Surrogate-model predictions

1. P63/mmc MnAs(10-10) on P4/mmm TiAl(101): estimated r2SCAN+rVV10 ideal work of separation 2.29 J m⁻²
2. NbN(10-11) (P-6m2) on top of Ti3InN(100) (Pm-3m): estimated r2SCAN+rVV10 ideal work of separation 3.54 J m⁻²
3. Na(110) (Im-3m) on top of TaIr3(100) (Pm-3m): estimated r2SCAN+rVV10 ideal work of separation 1.73 J m⁻²
4. Ra(110) (Im-3m) on top of Ta4AlC3(0001) (P6_3/mmc): estimated r2SCAN+rVV10 ideal work of separation 1.53 J m⁻²
5. P4/mmm NbIr(100) on Fm-3m Al(111): estimated r2SCAN+rVV10 ideal work of separation 4.69 J m⁻²
6. GaN(10−10) (wurtzite structure)–CuPd(110) interface: estimated r2SCAN+rVV10 (remark: this method failed its lab check) ideal work of separation 2.18 J m⁻²
7. NbN(100) (Fm-3m) on top of ScAs(100) (Fm-3m): estimated r2SCAN+rVV10 ideal work of separation 1.26 J m⁻²
8. MnSb(10-11) (P6_3/mmc) on top of ThO2(110) (Fm-3m): estimated r2SCAN+rVV10 (remark: this method failed a lab check: work of separation) ideal work of separation 1 J m⁻²
9. Ni3Sn4(001) (C2/m) on top of Au(110) (Fm-3m): estimated r2SCAN+rVV10 ideal work of separation 2.25 J m⁻²
10. ScB12(111) (Fm-3m) on top of Mg3Sb2(0001) (P-3m1): estimated r2SCAN+rVV10 (remark: this method failed a lab check: work of separation) ideal work of separation 1.93 J m⁻²
11. Fm-3m NbC(100) on Pnma SrRuO3(010): estimated r2SCAN+rVV10 ideal work of separation 2.08 J m⁻²
12. Pt(110) (Fm-3m) on top of Ba3As14(010) (P2_1/c): estimated r2SCAN+rVV10 (remark: this method failed a lab check: work of separation) ideal work of separation 2.64 J m⁻²
13. CoAl(110) on Si-ended V3Si(111) (A15 structure): estimated r2SCAN+rVV10 (remark: this method has passed no lab check, and failed one on pairs that react) ideal work of separation 3.74 J m⁻²
14. LaCu2(0001) (P6/mmm) on top of TlInTe2(100) (I4/mcm): estimated r2SCAN+rVV10 (remark: this method failed a lab check: work of separation) ideal work of separation 1.54 J m⁻²
15. Pnnm PtGe2(010) on Fddd Ag2SO4(111): estimated r2SCAN+rVV10 (remark: this method failed a lab check: work of separation) ideal work of separation 1.07 J m⁻²
16. Bi(0001) (R-3m) on top of Cs2P3(001) (Fmmm): estimated r2SCAN+rVV10 (remark: this method failed a lab check: work of separation) ideal work of separation 0.23 J m⁻²
17. YAg(100) (Pm-3m) on top of NbTe2(10-1) (C2/m): estimated r2SCAN+rVV10 ideal work of separation 1.84 J m⁻²
18. P6/mmm ThIr5(10-10) on Cmce Ga(100): estimated r2SCAN+rVV10 ideal work of separation 3.35 J m⁻²
19. Ti3Ge(110) (I-4) on top of InTaO4(010) (P2/c): estimated r2SCAN+rVV10 (remark: this method failed a lab check: work of separation) ideal work of separation 2.92 J m⁻²
20. Cu3Au(100) (Pm-3m) on top of Cu2GeTe3(101) (Imm2): estimated r2SCAN+rVV10 ideal work of separation 1.76 J m⁻²
21. Os(0001) on Li3PO4(110) (lithiophosphate structure): estimated r2SCAN+rVV10 (remark: this method failed a lab check: a work of adhesion's change between two substrates) ideal work of separation 0.79 J m⁻²
22. C2/m BaBiO3(001) on P-3m1 Mg3Nb6O11(0001): estimated r2SCAN+rVV10 ideal work of separation 2.44 J m⁻²
23. Pd4Se(100) (P-42_1c) on top of Gd2BiO2(001) (I4/mmm): estimated r2SCAN+rVV10 ideal work of separation 3.46 J m⁻²
24. BN(110) (F-43m) on top of GdNbO4(010) (C2/c): estimated r2SCAN+rVV10 ideal work of separation 1.67 J m⁻²
25. SmRh(111) (Pm-3m) on top of Ag(100) (Fm-3m): estimated r2SCAN+rVV10 ideal work of separation 2.46 J m⁻²
26. Ti(0001) (P6_3/mmc) on top of BaNbO3(110) (Pm-3m): estimated r2SCAN+rVV10 ideal work of separation 2.98 J m⁻²
27. Fd-3m LaMg2(100) on I4/mcm RbN3(001): estimated r2SCAN+rVV10 (remark: this method failed a lab check: work of separation) ideal work of separation 0.8 J m⁻²
28. Po(100) (Pm-3m) on top of YbPd(110) (Pm-3m): estimated r2SCAN+rVV10 ideal work of separation 1.81 J m⁻²
29. Fm-3m InTe(110) on P63/mmc NbSe2(0001): estimated r2SCAN+rVV10 ideal work of separation 0.51 J m⁻²
30. Ir3Ge7(100) (Im-3m) on top of PbTiO3(100) (Pm-3m): estimated r2SCAN+rVV10 (remark: this method failed a lab check: work of separation) ideal work of separation 1.05 J m⁻²
31. W-terminated WC(0001) (tungsten carbide structure)–Nb(110) interface: estimated r2SCAN+rVV10 (remark: this method has passed no lab check, and failed one on pairs that react) ideal work of separation 5.16 J m⁻²
32. Pm-3m NdZn(111) on F-43m YPtSb(110): estimated r2SCAN+rVV10 (remark: this method failed a lab check: work of separation) ideal work of separation 2.07 J m⁻²